1. hexagonal InIrSm in P-62m, no. 189, (10-10) face: an ML model of the study of adsorption in HSE06 (starting from r2SCAN's structures) hybrid-DFT (HSE06) adsorption energy for *H -0.73 eV
2. tetragonal CoRu in P4/nmm, no. 129, (001) face: an ML model of the study of adsorption in HSE06 (starting from r2SCAN's structures) hybrid-DFT (HSE06) adsorption energy for *C 1.58 eV
3. orthorhombic FeHf3N in Cmcm, no. 63, (023) face: ML-r2SCAN energy of fluorine adsorption with the regularized-restored SCAN (r²SCAN) functional -2.95 eV
4. Ho3Ni6Ga2 in Im-3m, (110) surface: ML-r2SCAN r²SCAN adsorption energy of OH -2.54 eV
5. tetragonal VErO4 in I41/amd, no. 141, (100) face: ML-RPBE Ead of O using RPBE 3.51 eV
6. triclinic CuVLu2O6 in P1, no. 1, (100) face: ML-r2SCAN energy of fluorine adsorption with the regularized-restored SCAN (r²SCAN) functional -0.78 eV
7. tetragonal Ru4TaSc3 in I4/mmm, no. 139, (103) face: ML-BEEF-vdW, on RPBE's structures CO adsorption energy (BEEF-vdW) -2.38 eV
8. L12 Pt3Pd, (111) face: an ML model of the study of adsorption in HSE06 (starting from r2SCAN's structures) HSE06 adsorption energy of CO -1.92 eV
9. Ta12CrAl5C6 in P-62m, (0001) surface: an ML model of the study of adsorption in HSE06+D4 (starting from r2SCAN's structures) ΔE_O* (HSE06+D4) -2.79 eV
10. Ta7B2 in Cmmm, (010) surface: ML-RPBE Ead of H using RPBE -1.00 eV
11. cubic WTbSrKO6 in F-43m, no. 216, (100) face: an ML model of the study of adsorption in HSE06+D4 (starting from r2SCAN's structures) H2O adsorption energy (HSE06+D4) -1.20 eV
12. trigonal Bi2Ga4InZnBa4 in P-3, no. 147, (0001) face: ML-RPBE Ead of O using RPBE -0.83 eV
13. cubic U3SiTc3Ag6 in Fd-3m, no. 227, (110) face: ML-RPBE Ead of H using RPBE -0.51 eV
14. KFeHfS3 in P21/m, (10-1) surface: ML-RPBE RPBE adsorption energy of CO -0.48 eV
15. TaWMo4 in Cmmm, (021) surface: ML-RPBE Ead of H using RPBE -0.68 eV
16. AlPt2 in Cm, (110) surface: ML-RPBE Ead of H using RPBE -0.34 eV